Estimates, from a fitted model

# ML-estimated enthalpy of formation [eV/at.]; ML-estimated shear modulus [GPa]
Ir3Sr7 | -0.18, 14.8
CuH2 | 0.13, 28.5
TeEuO4 | -2.29, 49.4
HfSi3 | -0.46, 96
SiH2 | 0.06, 7.1
DyZr3Co2Si5 | -0.87, 98
Zn0.8Cd0.2CO3 | -1.66, 43.6
Mn3BaSnCu2Se7 | -0.85, 20.7